Estimates, from a fitted model

For each compound: ML-estimated coefficient of thermal conductivity [W/m·K]; ML-estimated bulk modulus B [GPa]
Mg$_{0.2}$Zn$_{0.8}$Se | 4.39 61
Cd$_{0.43}$Hg$_{0.57}$Te | 1.03 40
Tl3PS3 | 0.451 21
Na$_{9}$BiTe$_{6}$ | 0.66 21
Sc0.03Al0.97N | 34.5 200
Si3N3.7S0.01O0.22 | 35.9 230
CdS$_{0.71}$Se$_{0.29}$ | 6.0 59
P0.6I1.4O5 | 1.44 32
K$_{6}$SnSe$_{4}$ | 0.83 18
Li$_{3}$Ni$_{2}$V$_{0.1}$Sb$_{0.9}$O$_{6}$ (space group C2/m, #12) | 3.70 130
Cd$_{3}$GaSb$_{3}$ | 1.71 45
Ag$_{3}$GeP$_{7}$ | 1.56 69
PdSi3As4 | 6.6 90
NaCaSb | 2.18 33
Ge6Cl10O7 | 2.18 13
CaCuSiO$_{4}$ | 3.56 110
TbHSe | 3.96 90
Sr$_{2}$VH$_{4}$F$_{13}$ | 1.33 33
Y$_{3}$Sb | 3.89 56
TeMn$_{0.24}$Zn$_{0.76}$ | 4.05 45
CdNiP | 22.3 110
K$_{6}$Li$_{3}$GaSb$_{4}$ | 1.02 19
RbLaPt$_{2}$O$_{6}$ | 3.99 140
Hg3MnTe4 (space group Pmn21) | 0.79 39
Sc$_{0.44}$Yb$_{1.56}$Si$_{2}$O$_{7}$ | 3.88 160
LiTlI$_{2}$ | 0.369 15
Ag$_{0.5}$Cu$_{0.45}$In$_{0.9}$Pd$_{0.1}$Te$_{2}$ | 1.31 39
SbPbI$_{2}$O$_{2}$F$_{11}$ | 0.60 20
Co$_{0.99}$Sn$_{0.01}$ | 123 190
InP$_{0.97}$Sb$_{0.03}$ | 25.1 68
LaAlSe$_{3}$ (space group R$\bar{3}$c, #167) | 1.13 69
Cs2NaBiBr6 | 0.309 17